Please note that all values here are machine-learned estimates of the indicated method's results, not actual calculations or measurements. Some random noise has been added.

Q: What is the estimated HSE06 binding energy (cost of moving the two defects far apart, all species neutral) for one Si atom in place of a host As atom directly beside one Sb atom in place of a host As atom in BAs (F-43m)? A: 0.22 eV.
Evaluating the neutral complex binding energy for a single Fe interstitial and As at a site normally held by O in adjacent positions in the rutile GeO2 lattice with estimated HSE06 gives 2.54 eV.
Result for N on the Sb sublattice paired with substitutional Mo on the Ga site at nearest-neighbour distance in zinc-blende GaSb, estimated HSE06 level, defect binding energy (pair and separate parts all uncharged, positive means bound): 1.21 eV.
As for wurtzite ZnO containing substitutional Sb on the O site and substitutional P on the O site as nearest neighbours, the complex binding energy (sum of the two neutral formation energies minus that of the neutral pair) with estimated HSE06 comes out at 1.27 eV.
The table lists the estimated HSE06 pair dissociation energy (energy needed to split the neutral pair into isolated neutral defects) for a pair of adjacent defects in hexagonal La2O3 comprising As substituting for La and F substituting for O as 0.5 eV.
For the defect binding energy (pair and separate parts all uncharged, positive means bound) of the Pd-on-Si substitution paired with Mn at an interstitial site at nearest-neighbour distance in 3C-SiC, estimated HSE06 yields about 3.3 eV.
This section concerns the Zn interstitial with an interstitial H atom as its nearest neighbour in zinc-blende GaAs, whose defect binding energy (pair and separate parts all uncharged, positive means bound) in estimated HSE06 is 1.2 eV.
In estimated HSE06, the pairing energy (isolated neutral defects minus neutral pair, positive if bound) associated with Ba occupying one Be site and Hf at a site normally held by Be in adjacent positions in the BeO lattice is 0.3 eV.
